Machine-learning estimates, not calculations

compound  method  remark  result
Li(110)–NiGe(111) interface  estimated r2SCAN+rVV10  this method has passed no lab check, and failed one on pairs that react  separation work 2.01 J/m^2
Fm-3m Al(110) on Pnma ZrPtGe(001)  estimated r2SCAN+rVV10  -  ideal work of separation (W_sep) 3.3 J/m^2
hexagonal WN(0001)/rhombohedral InSe(0001) junction  estimated r2SCAN+rVV10  this method failed a lab check: work of separation  ideal work of separation (W_sep) 1.39 J/m^2
Pbcn Mo2C(101) on Fm-3m Pb(100)  estimated r2SCAN+rVV10  -  ideal work of separation (W_sep) 2.28 J/m^2
cubic Cu₃Au(100)/antiperovskite Ti₃InN(100) junction  estimated r2SCAN+rVV10  -  ideal work of separation (W_sep) 3.12 J/m^2
tetragonal ZnSiAs₂(110)/cubic ErNiSb(110) junction  estimated r2SCAN+rVV10  -  ideal work of separation (W_sep) 1.54 J/m^2
Au(001)–B-terminated YB₂(0001) interface  estimated r2SCAN+rVV10  this method has passed no lab check, and failed one on pairs that react  separation work 3.32 J/m^2
hexagonal Be(101̄0)/monoclinic CuAl(101̄) junction  estimated r2SCAN+rVV10  -  ideal work of separation (W_sep) 2.56 J/m^2
Au(001)–B-terminated W₂B(001) interface  estimated r2SCAN+rVV10  this method has passed no lab check, and failed one on pairs that react  separation work 2.75 J/m^2
monoclinic ZrS₃(001)/rhombohedral B₆As(101̄1) junction  estimated r2SCAN+rVV10  -  ideal work of separation (W_sep) 1.13 J/m^2
tetragonal MnIr(112)/cubic ThN(111) junction  estimated r2SCAN+rVV10  -  ideal work of separation (W_sep) 3.67 J/m^2
monoclinic Ni₅Ge₃(110)/hexagonal Hf(101̄1) junction  estimated r2SCAN+rVV10  -  ideal work of separation (W_sep) 4.27 J/m^2
pyrite-type PdSb₂(110)/monoclinic ScTaO₄(110) junction  estimated r2SCAN+rVV10  this method failed a lab check: work of separation  ideal work of separation (W_sep) 0.57 J/m^2
cubic CoSi(111)/cubic CoGa(111) junction  estimated r2SCAN+rVV10  -  ideal work of separation (W_sep) 4.08 J/m^2
α-V₂C(110)/tetragonal PdHg(111) junction  estimated r2SCAN+rVV10  -  ideal work of separation (W_sep) 3.92 J/m^2
fluorite-type PtIn₂(110)/SiC(110) (F4̄3m) junction  estimated r2SCAN+rVV10  this method failed a lab check: work of separation  ideal work of separation (W_sep) 2.33 J/m^2